Crystal  Space group  Theory  Stiffness matrix element C13 [GPa]
NaAlFe42B11As14  Amm2  ML-r²SCAN  75